Estimates from a network trained on simulations for known or invented materials (not simulated directly).

[ML-r2SCAN meta-GGA] AlGeSbS6 (Cm): predicted Eg = 1.32 eV
[ML-DFT (PBEsol)] TaNi2Zn (P4/mmm): ρ(300 K) = 14.0 μΩ cm
[ML-r²SCAN+rVV10] film of β-WP2(021) on hexagonal Ru(10-10) (remark: this method failed a lab check): work of separation = 4.19 J m⁻²
[ML-r2SCAN meta-GGA] FeRuIrGa (F-43m): unscreened plasma frequency = 4.63 eV
[an ML model of the study of a defect (r²SCAN, against HSE06's band edges)] Zr3CO8 (I-42m), interstitial H (remark: further charges may be stable): defect formation energy (DFE) with EF at the center of the band gap, under defect-favoring growth conditions = 0.99 eV
[an ML model of a learned potential] glassy GaSiSbSe (atomic ratio Ga:Si:Sb:Se = 3:6:14:77): mass density = 4.43 g cm⁻³
[ML-PBEsol + SOC] Hf2TlN (P63/mmc): ρ(300 K) = 22.7 μΩ cm
[ML-r2SCAN meta-GGA] Nb2GeSi2As (P4mm): incompressibility = 162 GPa